Values estimated by a neural network for materials that may not exist

Compound, Symmetry, Case, Theory, Remark, Result
Se2Ge, C2/m, (101) surface plane, ML-r2SCAN meta-GGA, -, surface energy 0.09 J/m2
Ir3ThB, Pm-3m, (110) surface plane, ML-r2SCAN meta-GGA, -, work function 4.10 eV
Y5P2Sb2, Cmce, (010) surface plane, ML-r²SCAN+rVV10, -, surface energy 0.98 J/m2
In0.5Ga0.5As/GaAs on InP(001), -, -, ML-HSE06 + SOC, this method failed a lab check, electron barrier from the first layer into the second 0.21 eV
Li2WO4, C2, (131) surface, ML-r2SCAN meta-GGA, -, surface energy 0.59 J/m2
FeVSb, P-62m, (10-10) surface plane, an ML model of the study of adsorption in HSE06 (starting from r²SCAN's structures), -, adsorption energy of CO by HSE06 -1.88 eV
NiAl(110) on WO3(001) (monoclinic tungsten trioxide structure), -, -, ML-r²SCAN+rVV10, this method failed a lab check, work of separation 0.94 J/m²
MnTa on amorphous Al2O3 with 2 O/nm² between them, -, -, ML-r2SCAN meta-GGA, a learned potential made the glass; this method failed a lab check, effective work function 4.07 eV
Be6Cu3Rh5, P4/mmm, -, ML-r2SCAN meta-GGA, -, bulk modulus 201 GPa
CuSrSeF, I4/m, -, ML-HSE06 hybrid DFT, -, predicted band gap 2.49 eV
GaAs0.6875P0.3125/Al0.8125Ga0.1875As0.5Sb0.5 on Ge(001), -, -, ML-HSE06 + SOC, this method failed a lab check, electron barrier from the first layer into the second 0.02 eV
AlSi29C29N, Cm, "silicon vacancy diffusion, ion charge: 2, path: the easiest", ML-r²SCAN on a learned potential's paths, -, migration barrier 2.62 eV
In10NiS10, Pbam, -, ML-HSE06 hybrid DFT, -, predicted band gap 0.29 eV
glassy 64WO3-28HfO2-8ZrO2 (mol%), -, -, ML-r²SCAN with HSE06's shift, a learned potential made the glass; this method failed a lab check, predicted Tauc gap 4.17 eV
NaCaAsO4, Cmcm, -, ML-r²SCAN and HSE06, -, static dielectric constant 8.8
Sn4MnFe3, Pm, (11-1) surface plane, ML-r2SCAN meta-GGA, -, adsorption energy of F by r2SCAN -1.02 eV
Ti3Pt/AlAs(110) Schottky junction, -, -, ML-r²SCAN with HSE06 band edges, this method failed a lab check, electron barrier 0.65 eV
Hf2Sc2Ac2O, I4/mmm, -, ML-r2SCAN meta-GGA, -, bulk modulus 58 GPa
Re, P63/mmc, dilute-limit Y incorporation, ML-r2SCAN meta-GGA, -, heat of solution from its element 2.71 eV
Pt4ZrMg, Cmmm, -, ML-r2SCAN meta-GGA, -, shear modulus 80 GPa
Mo3Ta13, Amm2, (111) surface plane, ML-GGA-PBEsol, -, surface energy 2.95 J/m2
monolayer MoSSe (S side down) on As(01-12), -, -, ML-r²SCAN+rVV10 with HSE06 band edges, this method failed a lab check, electron barrier 0.28 eV
RuAl/Si(111) Schottky junction, -, -, ML-r²SCAN with HSE06 band edges, this method failed a lab check, electron barrier 0.64 eV
orthorhombic PtO2(100) covered by hexagonal Re(10-11), -, -, ML-r²SCAN+rVV10 with HSE06 band edges, this method failed a lab check, electron barrier 0.90 eV
Hf3Ta on amorphous Al2O3, -, -, ML-r2SCAN meta-GGA, a learned potential made the glass; this method failed a lab check, effective work function 3.66 eV
NiSnP2O8, P21/m, -, ML-r²SCAN+U+rVV10, -, hole mass 5.9 m_e
Ti2Ga/β-Ga2O3(-201) Schottky junction, -, -, ML-r²SCAN with HSE06 band edges, this method failed a lab check, electron barrier -0.26 eV
PtTeS, C2/m, (31-2) surface plane, ML-r²SCAN+D4, -, work function 5.07 eV
glassy Ge9As46Te29Se16, -, -, ML-HSE06 hybrid DFT, a learned potential made the glass, predicted gap without tail states 1.60 eV
Ag2NbO6P, Pnma, -, ML-r2SCAN meta-GGA, -, electronic permittivity by r2SCAN 4.23
Rh, Fm-3m, dilute Si solute, ML-r2SCAN meta-GGA, -, heat of solution from its element -1.57 eV
Hf7NbP16O56, P1, -, ML-HSE06 hybrid DFT, -, predicted band gap 2.26 eV